Sc0.7Sn0.3O1.65 gate dielectric on GaN
functional: ML-r²SCAN with hybrid band edges
remark: a learned potential made the glass; this method failed a lab check
conduction band offset (Sc0.7Sn0.3O1.65 minus GaN): 0.60 eV